Learned estimates of DFT results for known or invented materials:

| Compound | Symmetry | System | Theory | Remark | Result |
|---|---|---|---|---|---|
| HgMnHfSe4 | Imma | - | ML-r2SCAN meta-GGA | without LO-TO splitting | highest zone-center phonon frequency 233 cm⁻¹ |
| HgCu2GeS4 | #31 | Li substituting for Hg | ML-r2SCAN with HSE06 band edges | further charges may be stable | transition level above valence band (0/-1) 0.04 eV |
| a-Fe0.54Ga0.17B0.29 | - | - | ML-r2SCAN meta-GGA | a learned potential made the glass | density 7.16 g/cm³ |
| CsK4GeO4(NH2) | C2 | (10-1) surface, from the bulk band edges | ML-HSE06 hybrid DFT | - | ionization potential 3.37 eV |
| In2Sc6CO(110) | #225 | - | ML-r2SCAN+rVV10 | - | work function 3.08 eV |
| Np2OF8(001) | #71 | - | ML-r2SCAN+rVV10 | - | surface energy 0.29 J/m² |
| ZnTe/Al0.8125Ga0.1875Sb on Si(110) | - | - | ML-HSE06+SOC | this method failed a lab check | hole barrier from the first layer into the second -0.50 eV |
| Zn2Nb2Pd5In | P4mm | (001) surface | ML-DFT (PBEsol) | - | surface energy 1.32 J/m² |
| C2H10GaN | #15 | - | ML-r2SCAN and r2SCAN+rVV10 | - | static dielectric constant 3.96 |
| non-crystalline Si0.55Ti0.21Zr0.15Al0.09O1.955 | - | - | ML-r2SCAN with HSE06's shift | a learned potential made the glass; this method failed a lab check | predicted Tauc gap 4.65 eV |
| Al7Nb3Hf3Ca6O30 | #8 | - | ML-r2SCAN meta-GGA | - | predicted band gap 3.73 eV |
| Pt3Ge5 | #4 | - | ML-r2SCAN meta-GGA | - | bulk modulus 138 GPa |
| BaOs in contact with amorphous HfO2 | - | - | ML-r2SCAN meta-GGA | a learned potential made the glass | unrelaxed work of separation 2.09 J/m² |
| ULu6Ba3P2O18 | #2 | Pr substituting for Ba | ML-r2SCAN with HSE06 band edges | further charges may be stable; 4f levels left out | transition level above valence band (0/-1) 3.06 eV |
| RhY2Sb2(10-12) | #194 | - | ML-r2SCAN meta-GGA | - | surface energy 0.93 J/m² |
| amorphous Mg39Ge32Sc29 oxide | - | - | ML-r2SCAN meta-GGA | a learned potential made the glass | formation energy -2.82 eV/atom |
| NiW3 | #194 | - | ML-r2SCAN meta-GGA | - | formation energy 0.07 eV per atom |
| RhSn2 on β-Ga2O3 (-201) | - | - | ML-r2SCAN with HSE06 band edges | this method failed a lab check | electron barrier 0.64 eV |
| RhPd2IrZn2La4(112) | #129 | - | an ML model of the study of adsorption in HSE06 (starting from r2SCAN+rVV10's structures) | - | adsorption energy of C by HSE06 2.54 eV |
| non-crystalline Si0.52B0.33Sc0.15O1.76 | - | - | ML-r2SCAN+rVV10 | a learned potential made the glass | formation energy -2.93 eV/atom |
| P63/m Si3N4 (10-10)/P213 FeSi (100) | - | - | ML-r2SCAN+rVV10 with HSE06 band edges | - | valence offset (film less substrate) -1.37 eV |
| amorphous W67Si33 oxide | - | - | ML-r2SCAN meta-GGA | a learned potential made the glass | static dielectric constant 7.9 |
| Cd0.125Zn0.875Se/Zn0.75Mg0.25Se0.6875Te0.3125, strained to GaAs (110) | - | - | ML-HSE06+SOC | this method failed a lab check | hole barrier from the first layer into the second -0.44 eV |
| ScIn3 on SiGe(001) | - | - | ML-r2SCAN meta-GGA | - | interface energy 0.58 J/m² |
| Al3ScN4 | #65 | neutral N-site vacancy, N-rich | ML-r2SCAN meta-GGA | - | formation energy 4.63 eV |
| Mn3NbHf4 | #47 | - | ML-r2SCAN meta-GGA | - | plasma frequency 3.83 eV |
| Fe11H12Cl3NO2 | #3 | - | ML-r2SCAN+rVV10 | - | mean electron effective mass 4.6 electron masses |
| GaZn2AuSe4 | #121 | - | ML-r2SCANh | - | static dielectric constant 11.3 |
| non-crystalline Ba0.52Mg0.48O | - | - | ML-r2SCAN+rVV10 | a learned potential made the glass | Young's modulus 56 GPa |
| PdTa3C4 | #146 | - | ML-r2SCAN meta-GGA | - | bulk modulus 290 GPa |
| InN/Al0.8125In0.1875N, strained to Al0.5Ga0.5N (10−10) | - | - | ML-HSE06+SOC | this method failed a lab check | hole barrier from the first layer into the second 1.14 eV |
| Pd2CeBa | #59 | - | ML-r2SCAN meta-GGA | - | bulk modulus 35.5 GPa |